cubic NiPt2Se4 [Fd-3m]; ML-DFT-r2SCAN; imaginary part of the interband dielectric function at 1.25 eV 29
rhombohedral BaSr2Zn2Ge2 [R-3m]; ML-r²SCAN+rVV10; imaginary part of the interband dielectric function at 1.25 eV 13